At the ML-r2SCAN+rVV10 level, trigonal GaGeSbSe(11-20) surface [#156] shows an E_surf of 0.77 J m⁻².
At the ML-r2SCAN level, the (0001) surface of La2NiGeO6 [R-3] shows an E_surf of 1.35 J m⁻².